Values estimated by a neural network for known or invented materials

With ML-HSE06 with spin–orbit coupling, we obtain for the GaAs1−xPx (x = 0.375)/InxGa1−xP (x = 0.8125) heterojunction grown on GaSb(001) (remark: this method failed a lab check) a barrier height for electrons going from the first layer to the second layer of 0.14 eV. Calculations on an Au2 Cu13(122) slab (P-1) with ML-r²SCAN yield a workfunction of 4.85 eV. With ML-r2SCAN+rVV10, we obtain for TeO3 (tellurium trioxide) (P-1) (remark: without LO-TO splitting) an ω_max(Γ) of 838 cm^-1. With ML-r²SCAN, we obtain for K2Pd6B (Fm-3m) an electron-phonon resistivity at 300 K of 12.4 μΩ·cm. Calculations on the (1-10) surface of Ti2OSe2 (P-1) with ML-r2SCAN+rVV10 yield a workfunction of 4.64 eV. With ML-r²SCAN, we obtain for Al1 Rb1 Se2 (R-3) a rigidity modulus of 7.7 GPa. With ML-r²SCAN, we obtain for Al4 In3 Mg16 Pd8 Tl1 (R-3) a predicted band gap of 0.00 eV. With ML-r2SCAN, without spin-orbit coupling, over all directions, we obtain for Ge1 In4 S4 (Pa-3) an electron effective mass m* of 0.173 m₀. Calculations on Eu1 Hg1 P1 S4 (Ama2) with ML-PBEsol+U yield an ε(0) of 13.1. With ML-r²SCAN, we obtain for 52Bi2O3-41Ta2O5-7La2O3 glass (mol%) (remark: a learned potential made the glass) a zero-frequency dielectric constant of 25.6. Calculations on 75.4Bi2O3-24.6WO3 glass (mol%) with ML-r2SCAN+rVV10 (remark: a learned potential made the glass) yield an elastic modulus (E) of 41.7 GPa. Calculations on the (110) surface of La4YP5 (I4/m) with ML-r2SCAN+rVV10 yield a workfunction of 3.60 eV. Calculations on Au3 Br14 I10 K24 Zr1 (R-3m) with ML-r2SCAN and r2SCAN+rVV10 yield an ε(0) of 6.22. Calculations on Mg3O2S (Pmc21) with ML-HSE yield a predicted band gap of 4.12 eV. Calculations on Ce6 O12 Sb1 Sc1 (I4/mmm) with ML-r2SCAN, with HSE06's ε∞ yield an ε(0) of 30.8. Calculations on Os(0001) on top of CaTiO3(100) with ML-r2SCAN+rVV10 with HSE06 band edges yield an Ec − EF at the interface of 0.33 eV. With ML-r2SCAN+rVV10 with HSE06 band edges, we obtain for a cubic InSb(110)/orthorhombic CaB2O4(101) heterostructure a barrier height for holes going from the film to the substrate of 4.09 eV. With ML-r²SCAN, we obtain for BaNd4Mg3Ga4O16 (P21) an ε(0) of 19.4. With ML-r2SCANh, we obtain for Cu1 O6 Sb1 Ta1 (Pbcn) (remark: without LO-TO splitting) an ω_max(Γ) of 861 cm^-1. Calculations on the (112) surface of Ca4SeS3 (C2/m) (from the bulk band edges) with ML-HSE yield an ionization potential of 5.34 eV. With ML-r²SCAN, we obtain for Co64Ti18B18 glass (remark: a learned potential made the glass; the modulus is about 15% above a fully relaxed glass's) an elastic modulus (E) of 174 GPa. With ML-r2SCAN+rVV10, we obtain for cubic KMnF3(111) on TiO2(100) (P4_2/mnm) (remark: this method failed a lab check) a work of separation of 1.14 J m-2. With ML-r²SCAN, we obtain for Sb11In16S73 glass (remark: a learned potential made the glass) a zero-frequency dielectric constant of 14.3. Calculations on β-Al0.25In0.25Ga1.5O3/β-Al1.5Ga0.5O3 on β-Al0.5In0.25Ga1.25O3(−201) with an ML model of a dielectric-dependent hybrid with spin–orbit coupling (remark: this method failed a lab check) yield a barrier height for electrons going from the first layer to the second layer of 1.03 eV.